Machine-learning estimates, not calculations

Q: What does ML-HSE06 give for Ca_Hf–N_i in m-hafnium(IV) oxide (remark: shallow levels aren't counted)?
A: The (3+/+) transition level above the valence band is 0.55 eV.